Properties predicted by machine learning (not calculations).

We ran ML-HSE06 hybrid DFT on Re₃Tc₃Sn₃GeS₁₈ (P1̄, No. 2) and found that its estimated Eg is 1.4 eV. We ran ML-HSE06 hybrid DFT on CsLi₂Cl₃ (cesium lithium chloride) (Immm, No. 71) and found that its estimated Eg is 6.7 eV. When Mg₂SnO₄ (magnesium tin oxide) (Pnma, No. 62) is calculated with ML-G0W0 with spin-orbit coupling, the estimated Eg is 5.0 eV. We ran ML-HSE06 hybrid DFT on Mg3CdSe4 (P-43m) and found that its estimated Eg is 3.0 eV. We ran ML-HSE06 hybrid DFT on Ca₂FeScO₅ (calcium iron scandium oxide) (Pmc2₁, No. 26) and found that its estimated Eg is 3.8 eV. We ran ML-HSE06 hybrid DFT on Te₆GaF₁₂ (P1̄, No. 2) and found that its estimated Eg is 0.9 eV. When CdAl2Si2O8 (Pm-3n) is calculated with ML-HSE06 hybrid DFT, the estimated Eg is 5.5 eV. When K₄YNp₂NiTe₈ (P1̄, No. 2) is calculated with ML-HSE06 hybrid DFT, the estimated Eg is 1.0 eV.